To the reader: each result here is what a machine-learned model estimates the named functional would give, not a calculation or measurement. Some random noise has been added.

Our ML-DFT (r2SCAN) estimate of the relaxed separation work for SrF2(111) (fluorite structure) covered first with C at 10.8 atoms per nm² and then with Sb(0001) (remark: not checked against measurements) is 0.0 J m⁻².
With ML-hybrid DFT (HSE06), the binding energy of the complex (neutral defects, positive means attraction) for a vacancy–cobalt defect pair (V_Sn–Co_Sn) in rutile tin dioxide is 1.04 eV.
Property: binding energy (positive if they attract) (between neutral defects); system: the Scᵢ-Li_Ga complex in zinc blende gallium phosphide; ML-hybrid DFT (HSE06) value: 3.4 eV.
This section concerns Cd on Ge's site next to Pd on Ge's site in diamond-cubic Ge (Fd-3m), whose association energy (neutral defects, positive = bound) in ML-hybrid DFT (HSE06) is about 1.00 eV.
We consider the Li_Ge-B_i complex in α-Ge, for which the ML-hybrid DFT (HSE06) binding energy of the complex for neutral defects (> 0 is attractive) is about 4.0 eV.
The table lists the ML-DFT (r2SCAN) bulk-to-interface segregation energy for a single Nb interstitial at the interface that Si(110) forms with PtSn4 (remark: an idealized interface) as about -1.3 eV.
The ML-DFT (r2SCAN) value of the relaxed work of separation (impurity left on the energetically preferred surface) for the Rh(111)/ZrO2(-111) (baddeleyite structure) boundary decorated with S at 9.0 atoms per nm² (remark: not checked against measurements) is 0.1 J m⁻².
With ML-hybrid DFT (HSE06), the neutral-state binding energy for the B-on-Te substitution next to As substituting for Mo in MoTe2 monolayer is 1.38 eV.
As for the Zn interstitial at the interface of Ge(111) with an overlayer of LaPt5 (remark: an idealized interface), the segregation energy per dopant atom with ML-DFT (r2SCAN) comes out at -2.43 eV.
Going by ML-DFT (r2SCAN), the work of separation (relaxed, with the impurity staying on whichever surface gives the lower energy) for the W(110)/MgO(110) (rock salt structure) interface with 1/4 ML of N (remark: not checked against measurements) should be 1.0 J m⁻².
If you need the segregation energy for a single Na interstitial at the SiGe(001) face beneath a layer of Sr5Si3 (remark: an idealized interface), ML-DFT (r2SCAN) gives -1.33 eV.
Going by ML-hybrid DFT (HSE06), the binding energy E$_{b}$ for neutral pair from neutral constituents (energy released on pairing) for a nearest-neighbor Bi$_\text{Te}$–Cu$_\text{Cd}$ pair in zinc-blende cadmium telluride should be 0.10 eV.
